Surrogate-model predictions

estimated HSE06 predicts that the Ge_Zr-P_O complex in monoclinic ZrO2 (remark: shallow levels aren't counted) has a +5/+3 ionization level above the VBM of 2.02 eV.
ML-estimated HSE06 predicts that the 1NN complex of the Mg_Al substitutional defect with the Fe_Al substitutional defect in wurtzite AlN (remark: shallow levels aren't counted) has a transition level for 0/-1 relative to the VBM of 1.09 eV.
ML-predicted HSE06 gives a complex of the In-on-Si substitution and a single Zn atom replacing Si at nearest-neighbour separation in β-Si3N4 (remark: shallow levels aren't counted) a -2/-3 ionization level above the VBM of 2.38 eV.
estimated HSE06 predicts that Na on Zr's site next to interstitial Li in Hf0.5Zr0.5O2 in hafnia's polar orthorhombic form, with Hf and Zr in alternate (001) planes (remark: shallow levels aren't counted) has a 0/-2 level, VBM-referenced of 1.4 eV.
surrogate HSE06 predicts that a Be atom occupying a Hf site paired with Si replacing an O atom in m-HfO2 (remark: shallow levels aren't counted) has a transition level for 0/-2 relative to the VBM of 3.83 eV.
ML-predicted HSE06 predicts that Ni substituting for Ga paired with Ge on the Ga sublattice at nearest-neighbour distance in wurtzite GaN [P63mc] (remark: shallow levels aren't counted) has a transition level above valence band (+1/0) of 0.5 eV.
ML-HSE06 predicts that interstitial Li next to interstitial vanadium (V, which isn't a vacancy) in bixbyite In2O3 [Ia-3] (remark: shallow levels aren't counted) has a trap level Et − Ev (3+/2+) of 1.99 eV.
estimated HSE06 predicts that a defect pair of vanadium in an interstitial position and a Mg-on-La substitution in hexagonal La2O3 (remark: shallow levels aren't counted) has a transition level above valence band (+2/+1) of 3.06 eV.
estimated HSE06 predicts that interstitial N directly beside O occupying one Si site in α-quartz SiO2 (remark: shallow levels aren't counted) has a ε(-2/-3) − E_V of 6.72 eV.
surrogate HSE06 predicts that a nearest-neighbor pair of a Si atom occupying an O site and Se substituting for O in quartz-type GeO2 (remark: shallow levels aren't counted) has a transition level above valence band (+2/+1) of 2.71 eV.
surrogate HSE06 gives phosphorus at a germanium site paired with sulfur at a germanium site in diamond-cubic Ge [Fd-3m] (remark: shallow levels aren't counted) a thermodynamic charge transition level (+1/-1) from the valence band of 0.74 eV.
estimated HSE06 predicts that a Na_Ga substitution paired with interstitial Co in β-Ga2O3 (remark: shallow levels aren't counted) has a transition level above valence band (+1/0) of 0.91 eV.
ML-predicted HSE06 predicts that the P_Ca-Co_i complex in fluorite CaF2 (remark: shallow levels aren't counted) has a ε(0/-1) − E_V of 7.03 eV.
surrogate HSE06 predicts that an extra Co atom between lattice sites in the first coordination shell of one P atom in place of a host N atom in h-BN [P63/mmc] (remark: shallow levels aren't counted) has a +1/0 ionization level above the VBM of 3.81 eV.
ML-predicted HSE06 predicts that interstitial Fe beside P substituting for Si in diamond cubic Si [Fd-3m] (remark: shallow levels aren't counted) has a +1/0 charge-state transition energy above the VBM of 1.12 eV.
ML-predicted HSE06 predicts that carbon at an oxygen site paired with a fluorine atom at an interstitial site in θ-Al2O3 [C2/m] (remark: shallow levels aren't counted) has a ε(+5/+3) − E_V of 0.4 eV.
ML-HSE06 gives the Na_Zn-Cu_i complex in wurtzite ZnO [P63mc] (remark: shallow levels aren't counted) an energy of the +1/0 transition above the valence band top of 1.5 eV.
ML-predicted HSE06 predicts that substitutional Te on the O sublattice beside Ca replacing a Be atom in wurtzite BeO (remark: shallow levels aren't counted) has a +4/+3 ionization level above the VBM of 0.24 eV.
surrogate HSE06 gives a Re atom occupying a Si site beside P substituting for Si in ZrSiO4 [I41/amd] (remark: shallow levels aren't counted) a (-1/-2) level measured from the valence band maximum of 5.72 eV.
ML-estimated HSE06 gives the nearest-neighbour configuration of one As atom in place of a host Ga atom and one N atom in place of a host P atom in zinc-blende GaP (remark: shallow levels aren't counted) a ε(+1/0) referenced to the valence band edge of 0.74 eV.
ML-HSE06 gives a Li interstitial beside a B vacancy in zinc-blende BAs (remark: shallow levels aren't counted) a ε(0/-1) above the valence band maximum of 0.5 eV.
estimated HSE06 predicts that the Hf_Mg-H_i complex in periclase (MgO) (remark: shallow levels aren't counted) has a E(+1/0) − E_VBM of 5.91 eV.
ML-estimated HSE06 predicts that a C vacancy paired with an extra, interstitial Na atom in diamond (remark: shallow levels aren't counted) has a transition level above valence band (-1/-2) of 5.25 eV.
ML-HSE06 gives F on the O site next to Na in place of one Ce atom in ceria (CeO2) [Fm-3m] (remark: shallow levels aren't counted) a transition level above valence band (+1/0) of 0.74 eV.